Estimated by a model fitted to DFT

film of anti-ThCr2Si2-type La2BiO2 (103) on cubic TmMg (100)
functional: estimated r2SCAN+rVV10
work of interfacial separation: 2.07 J/m2

film of cubic TmAu (111) on fluorite CaF2 (111)
functional: estimated r2SCAN+rVV10
remark: this method failed a lab check: work of separation
work of interfacial separation: 0.83 J/m2

film of cubic YH2 (110) on hcp Os (10-10)
functional: estimated r2SCAN+rVV10
work of interfacial separation: 2.68 J/m2

film of bcc Mo (100) on hexagonal LaCu2 (0001)
functional: estimated r2SCAN+rVV10
work of interfacial separation: 3.78 J/m2

film of hexagonal ZnO (10-10) on ferroelectric orthorhombic ZrO2 (100)
functional: estimated r2SCAN+rVV10
work of interfacial separation: 1.59 J/m2

Ti (0001) coating on Al-terminated LiAlO2 (101)
functional: estimated r2SCAN+rVV10
remark: this method failed a lab check: a work of adhesion's change between two substrates
work of separation (WoS): 2.57 J/m2

C2/c MgGeO3(110) on P42/mnm GeO2(100)
functional: estimated r2SCAN+rVV10
work of interfacial separation: 0.97 J/m2

film of hexagonal Ru (0001) on hexagonal CaAgAs (10-10)
functional: estimated r2SCAN+rVV10
remark: this method failed a lab check: work of separation
work of interfacial separation: 2.86 J/m2

P-6m2 TaN(10-11) on Amm2 BaTiO3(010)
functional: estimated r2SCAN+rVV10
remark: this method failed a lab check: work of separation
work of interfacial separation: 2.9 J/m2

film of zircon-type HfSiO4 (100) on cubic GaSb (110)
functional: estimated r2SCAN+rVV10
work of interfacial separation: 0.75 J/m2

Fm-3m TaC(100) on P4/mmm TiAlN2(110) [rock salt (100)]
functional: estimated r2SCAN+rVV10
work of interfacial separation: 1.27 J/m2

film of hexagonal Zn (10-10) on orthorhombic PbCl2 (001)
functional: estimated r2SCAN+rVV10
remark: this method failed a lab check: work of separation
work of interfacial separation: 0.43 J/m2